Surrogate-model predictions

formula & space group & case & theory & remark & result \\
\hline
GaN & - & Ga$_{\mathrm{N}}$-Ga$_{\mathrm{i}}$ associate & ML-predicted HSE06 hybrid DFT & shallow levels aren't counted & E(+1/-1) - E$_{VBM}$ 2.93 eV \\
monoclinic HfO2 & P21/c & S on O's site next to Y on Hf's site & ML-predicted HSE06 hybrid DFT & shallow levels aren't counted & E(+7/+5) - E$_{VBM}$ 0.54 eV \\
4H-SiC & P6$_3$mc, hexagonal & B$_{\mathrm{C}}$-F$_{\mathrm{Si}}$ associate & ML-estimated HSE06 hybrid DFT & - & binding energy E$_b$ (neutral defects, positive if bound) 3.76 eV \\
low quartz (SiO$_2$) & - & F$_{\mathrm{O}}$-Nb$_{\mathrm{Si}}$ associate & ML-HSE06 hybrid DFT & - & binding energy E$_b$ (Fermi energy at the valence band edge, positive if bound) -0.48 eV \\
corundum (Al$_2$O$_3$) & - & Cl$_{\mathrm{O}}$-Fe$_{\mathrm{i}}$ associate & ML-predicted HSE06 hybrid DFT & - & binding energy E$_b$ (Cl$_{\mathrm{O}}^{+1}$ + Fe$_{\mathrm{i}}^{0}$ ⇌ (Cl$_{\mathrm{O}}$–Fe$_{\mathrm{i}}$)$^{+1}$, positive if bound) 0.35 eV \\